Machine-learning estimates, not calculations

{"formula": "β-Ga2O3", "case": "Ge–Na defect pair (Ge_Ga–Na_i)", "xc": "ML-estimated hybrid DFT (HSE06)", "pairing energy (neutral pair from neutral constituents, positive if bound) [eV]": -0.05}
{"formula": "sinoite (Si2N2O)", "case": "Al–Te defect pair (AlSi–TeN)", "xc": "ML-hybrid DFT (HSE06)", "remark": "shallow levels aren't counted", "transition level ε(2+/1+) measured from the VBM [eV]": 0.51}
{"formula": "InGaZnO4", "sg": "P2/m", "case": "interstitial K next to interstitial N, an ordered alloy", "xc": "ML-predicted hybrid DFT (HSE06)", "pairing energy (Fermi level in the middle of the gap, positive if bound) [eV]": 0.09}
{"formula": "4H-SiC", "case": "Al–O defect pair (AlSi–OSi)", "xc": "estimated hybrid DFT (HSE06)", "remark": "shallow levels aren't counted", "transition level ε(0/1−) measured from the VBM [eV]": 1.68}
{"formula": "monoclinic ZrO2", "case": "Sr–Ta defect pair (SrZr–TaZr)", "xc": "ML-hybrid DFT (HSE06)", "remark": "shallow levels aren't counted", "transition level ε(1+/1−) measured from the VBM [eV]": 1.09}
{"formula": "cubic Y2O3", "sg": "Ia-3, No. 206", "case": "N–Cl defect pair (N_O–Cl_i)", "xc": "surrogate hybrid DFT (HSE06)", "pairing energy (Fermi level at the conduction band minimum, positive if bound) [eV]": -0.03}
{"formula": "ZrN", "sg": "Fm-3m", "case": "I migration by the vacancy mechanism, rock-salt, on Zr's site, paired with a vacancy of Zr", "xc": "surrogate DFT (r2SCAN)", "migration barrier [eV]": 3.44}
{"formula": "diamond-cubic Si", "sg": "Fd-3m, No. 227", "case": "V_Si-mediated N_Si diffusion, 2- charge state", "xc": "estimated DFT (r2SCAN)", "migration barrier [eV]": 2.11}
{"formula": "monoclinic HfO2", "case": "C–I defect pair (CO–IO)", "xc": "ML-hybrid DFT (HSE06)", "remark": "shallow levels aren't counted", "transition level ε(3+/2+) measured from the VBM [eV]": 2.52}
{"formula": "wurtzite ZnO", "sg": "P6_3mc, No. 186", "case": "V_O-mediated P_O diffusion, 1+ charge state", "xc": "ML-DFT (r2SCAN)", "migration barrier [eV]": 1.99}
{"formula": "bixbyite In2O3", "sg": "Ia-3, No. 206", "case": "F–Cr defect pair (F_O–Cr_i)", "xc": "ML-hybrid DFT (HSE06)", "remark": "shallow levels aren't counted", "transition level ε(2+/1+) measured down from the CBM [eV]": 0.52}
{"formula": "rutile SnO2", "sg": "P42/mnm", "case": "Cd on Sn's site next to interstitial H", "xc": "surrogate hybrid DFT (HSE06)", "pairing energy (Fermi level at the valence band maximum, positive if bound) [eV]": 0.25}
{"formula": "SiO2", "sg": "P3221", "case": "Se migration by the interstitial mechanism, α-quartz, charge -2", "xc": "ML-DFT (r2SCAN)", "migration barrier [eV]": 0.58}
{"formula": "WSe2", "sg": "P63/mmc", "case": "Fe migration by the interstitial mechanism, bulk 2H, charge 0", "xc": "estimated DFT (r2SCAN)", "migration barrier [eV]": 1.08}
{"formula": "wurtzite GaN", "sg": "P63mc", "case": "S on N's site next to Y on Ga's site", "xc": "estimated hybrid DFT (HSE06)", "pairing energy (Fermi level in the middle of the gap, positive if bound) [eV]": -0.15}
{"formula": "bulk 2H-WS2", "sg": "P6_3/mmc, No. 194", "case": "interstitial Ca diffusion, 2+ charge state", "xc": "ML-hybrid DFT (HSE06)", "migration barrier [eV]": 1.35}
{"formula": "zinc-blende GaAs", "sg": "F-43m, No. 216", "case": "B–Zr defect pair (BGa–ZrGa)", "xc": "surrogate hybrid DFT (HSE06)", "pairing energy (neutral pair from neutral constituents, positive if bound) [eV]": 0.03}
{"formula": "sapphire (Al2O3)", "case": "C–Co defect pair (C_Al–Co_i)", "xc": "ML-predicted hybrid DFT (HSE06)", "remark": "shallow levels aren't counted", "transition level ε(2−/3−) measured from the VBM [eV]": 6.9}
{"formula": "wurtzite AlN", "sg": "P63mc", "case": "As on N's site next to Sn on Al's site", "xc": "ML-predicted hybrid DFT (HSE06)", "pairing energy ((As_N-Sn_Al)[2+] from As_N[1+] + Sn_Al[1+], positive if bound) [eV]": -0.42}
{"formula": "BN", "sg": "F-43m", "case": "F on N's site next to interstitial H", "xc": "estimated hybrid DFT (HSE06)", "pairing energy (neutral pair from neutral constituents, positive if bound) [eV]": 3.01}
{"formula": "Cu2O", "sg": "Pn-3m, No. 224", "case": "Mn–N defect pair (MnCu–NO)", "xc": "ML-hybrid DFT (HSE06)", "pairing energy ((Mn_Cu-N_O)[0] from Mn_Cu[1+] + N_O[1−], positive if bound) [eV]": 1.06}
{"formula": "rhombohedral perovskite LaAlO3", "case": "Ag–Cu defect pair (Ag_Al–Cu_i)", "xc": "estimated hybrid DFT (HSE06)", "pairing energy ((Ag_Al-Cu_i)[1+] from Ag_Al[1−] + Cu_i[2+], positive if bound) [eV]": 0.9}
{"formula": "3C-GaP", "case": "Li–O defect pair (Li_Ga–O_i)", "xc": "ML-predicted hybrid DFT (HSE06)", "remark": "shallow levels aren't counted", "transition level ε(0/1−) measured from the VBM [eV]": 0.49}
{"formula": "ordered Hf0.5Zr0.5O2", "sg": "Pc, No. 7", "case": "Mn–O defect pair (Mn_Zr–O_i), an ordered alloy", "xc": "surrogate hybrid DFT (HSE06)", "pairing energy (Fermi level at the host's own trapped hole's level, positive if bound) [eV]": -0.08}
{"formula": "orthorhombic YF3", "sg": "Pnma, No. 62", "case": "interstitial Se diffusion, 6+ charge state", "xc": "surrogate DFT (r2SCAN)", "migration barrier [eV]": 2.5}
{"formula": "tetragonal GeO2", "case": "Li–C defect pair (Li_Ge–C_i)", "xc": "ML-estimated hybrid DFT (HSE06)", "remark": "shallow levels aren't counted", "transition level ε(2+/1+) measured from the VBM [eV]": 1.57}
{"formula": "A-La2O3", "case": "C–La defect pair (CLa–LaO)", "xc": "ML-predicted hybrid DFT (HSE06)", "pairing energy (neutral pair from neutral constituents, positive if bound) [eV]": 4.64}
{"formula": "wurtzite BeO", "sg": "P63mc", "case": "O on Be's site next to Si on Be's site", "xc": "surrogate hybrid DFT (HSE06)", "pairing energy (neutral pair from neutral constituents, positive if bound) [eV]": 4.95}
{"formula": "C", "sg": "Fd-3m", "case": "N on C's site next to interstitial vanadium (V, which isn't a vacancy)", "xc": "ML-estimated hybrid DFT (HSE06)", "pairing energy ((N_C-vanadium_i)[1+] from N_C[0] + vanadium_i[1+], positive if bound) [eV]": 3.05}
{"formula": "cubic Sc2O3", "sg": "Ia-3, No. 206", "case": "La–Sn defect pair (LaSc–SnSc)", "xc": "ML-predicted hybrid DFT (HSE06)", "pairing energy ((La_Sc-Sn_Sc)[2+] from La_Sc[1+] + Sn_Sc[1+], positive if bound) [eV]": -0.03}
{"formula": "zinc-blende GaSb", "sg": "F-43m, No. 216", "case": "interstitial Ta diffusion, neutral charge state", "xc": "ML-estimated hybrid DFT (HSE06)", "migration barrier [eV]": 1.33}
{"formula": "cubic InP", "sg": "F-43m, No. 216", "case": "B–Ga defect pair (BIn–GaP)", "xc": "ML-predicted hybrid DFT (HSE06)", "remark": "shallow levels aren't counted", "transition level ε(0/1−) measured from the VBM [eV]": 0.92}